Estimates for ideal, clean interfaces

cubic LaCd(100)/anosovite-type Ta$_{3}$N$_{5}$(001) interface
functional: ML-r²SCAN+rVV10
remark: this method failed a lab check: work of separation
separation work: 2.9 J m-2

tetragonal CdSnAs$_{2}$(110)/cubic BaZrO$_{3}$(110) interface
functional: ML-r²SCAN+rVV10
separation work: 1.1 J m-2

monoclinic SrBiO$_{3}$(010)/monoclinic TiS$_{3}$(10$\bar{1}$) interface
functional: ML-r²SCAN+rVV10
separation work: 0.8 J m-2

tetragonal Ti$_{5}$Te$_{4}$(100)/orthorhombic Sr$_{2}$SnS$_{4}$(010) interface
functional: ML-r²SCAN+rVV10
remark: this method failed a lab check: work of separation
separation work: 0.7 J m-2

orthorhombic PdF$_{4}$(100)/cubic Ge(100) interface
functional: ML-r²SCAN+rVV10
separation work: 3.9 J m-2

cubic V$_{3}$Sb(110)/tetragonal InGaAs$_{2}$(100) [zincblende (110)] interface
functional: ML-r²SCAN+rVV10
remark: this method failed a lab check: work of separation
separation work: 3.7 J m-2

orthorhombic PtGe(101)/CrB-type TaB(111) interface
functional: ML-r²SCAN+rVV10
separation work: 3.4 J m-2

tetragonal Nb$_{5}$Te$_{4}$(110)/tetragonal TiAl$_{3}$(101) interface
functional: ML-r²SCAN+rVV10
separation work: 1.6 J m-2